Q: What does ML-r2SCAN+rVV10 give for tetragonal ZrO₂(001) grown on cubic CdS(110) (remark: this method failed a lab check)?
A: The work of separation is 0.6 J/m².

Q: What does ML-r2SCAN+rVV10 give for TiC(100) grown on TlBr(110) (remark: this method failed a lab check)?
A: The work of separation is 0.5 J/m².

Q: What does ML-r2SCAN+rVV10 give for AgI(110) grown on Si(100), lattice match 2 (remark: this method failed a lab check)?
A: The work of separation is 1.0 J/m².

Task: estimate the ML-r2SCAN+rVV10 result for Fd-3m LuIr2(100) on I4mm BaSrTi2O6(100) [perovskite (110)] (remark: this method failed a lab check).
Answer: work of separation 2.2 J/m²

Q: What does ML-r2SCAN+rVV10 give for Fm-3m La(111) on P2/c GdTaO4(010) (remark: this method failed a lab check)?
A: The work of separation is 1.3 J/m².

Q: What does ML-r2SCAN+rVV10 give for PtSi(100) grown on SiS₂(010) (remark: this method failed a lab check)?
A: The work of separation is 0.4 J/m².

Task: estimate the ML-r2SCAN+rVV10 result for Sc₅Ge₃(0001) grown on SnSe₂(0001) (remark: this method failed a lab check).
Answer: work of separation 3.3 J/m²

Task: estimate the ML-r2SCAN+rVV10 result for SrSe(100) grown on ZnIn₂Se₄(100) (remark: this method failed a lab check).
Answer: work of separation 0.3 J/m²

Task: estimate the ML-r2SCAN+rVV10 result for Mg₃Nb₆O₁₁(112̄0) grown on BaBiO₃(001) (remark: this method failed a lab check).
Answer: work of separation 2.5 J/m²

Q: What does ML-r2SCAN+rVV10 give for Ga(100) grown on Nb₅Se₄(110) (remark: this method failed a lab check)?
A: The work of separation is 1.0 J/m².

Q: What does ML-r2SCAN+rVV10 give for Si₃Ge(112) [diamond structure (110)] grown on c-BN(110) (remark: this method failed a lab check)?
A: The work of separation is 1.0 J/m².

Task: estimate the ML-r2SCAN+rVV10 result for Pd(110) grown on KrF₂(101) (remark: this method failed a lab check).
Answer: work of separation 2.0 J/m²

Task: estimate the ML-r2SCAN+rVV10 result for Bi₂OS₂(001) grown on Ru(0001) (remark: this method failed a lab check).
Answer: work of separation 2.3 J/m²

Task: estimate the ML-r2SCAN+rVV10 result for CaTiO₃(001) grown on Ag₂GeO₃(001) (remark: this method failed a lab check).
Answer: work of separation 1.5 J/m²

Q: What does ML-r2SCAN+rVV10 give for Si(110) grown on PdS(101), lattice match 2 (remark: this method failed a lab check)?
A: The work of separation is 2.2 J/m².

Q: What does ML-r2SCAN+rVV10 give for TiGe₂(010) grown on Pt₂B(0001) (remark: this method failed a lab check)?
A: The work of separation is 3.3 J/m².